These calculated values have been blurred a little, so none is exact.

With approximate r²SCAN with HSE06 band edges, the p-SBH for PdIn on BAs(001) (remark: this method failed a lab check: a barrier's change between two contacts on one III–V crystal; this method failed a lab check: a barrier's change between two nitrides or other such compounds on Si or Ge) is 0.3 eV.
For a system consisting of an amorphous Ti₀.₅₀(Si,Ge)0.50 contact to Si₀.₅Ge₀.₅ with B replacing Ge at film site 11 (neighbors: 6 Ti + 2 Si, sample 10), the approximate HSE06 + spin-orbit coupling energy of segregation from the bulk is -1.0 eV.
[approximate r²SCAN] The lowest energy found relative to the nearest-neighbour configuration for defects 3.85 Å apart in charge state +1 for a Ga-on-Al substitution paired with a Ti-on-Al substitution (Ga_Al–Ti_Al) in corundum (aluminium oxide) is about 0.05 eV.
As for a P-on-Si substitution paired with a Zr-on-Si substitution (P_Si–Zr_Si) in low quartz (silicon dioxide), the complex binding energy (isolated defects minus complex) for neutral defects with approximate HSE06 comes out at -0.04 eV.
The approximate r²SCAN prediction for the maximum saddle-point energy of jumps in which the solute moves of diffusion of Al-site In via Al vacancies in corundum aluminium oxide (q=-3) is 2.5 eV.
Property: maximum saddle-point energy of jumps in which the solute moves; system: diffusion of Ag-site Ni via Ag vacancies in Ag (elemental silver); approximate r²SCAN value: 1.15 eV.
For reference, the approximate r²SCAN interface segregation energy with respect to a bulk-like site in In₀.₅Ga₀.₅P for O substituting for As or P at the In₀.₅Ga₀.₅P/GaAs(001) interface (1.56×10¹⁴/cm²) is about -0.06 eV.
With approximate PBE0, the metastable E(0/-1) - E_VBM for an Al-on-Mg substitution paired with a B-on-Mg substitution (Al_Mg–B_Mg) in MgO (magnesia) (remark: Al_Mg–B_Mg(-1) has rearranged away from the named sites; Al_Mg–B_Mg can rearrange into a lower defect) is 5.88 eV.
Applied to a Si-on-Hf substitution paired with a Ti-on-Hf substitution (Si_Hf–Ti_Hf) in monoclinic hafnium dioxide (remark: some electrons of Si_Hf–Ti_Hf(-3) may be the host's own; Si_Hf–Ti_Hf(-4) may not be converged), approximate PBE0 gives the E(-3/-4) - E_VBM as about 6.0 eV.
